Learned estimates of DFT results for known or invented materials (not simulated directly)

crystal, symmetry, functional, formation energy [eV per atom]
BaPtCd, F-43m, ML-r2SCAN+rVV10, -0.54
CuMgZnAlSe4, I-4, ML-r2SCAN, -0.94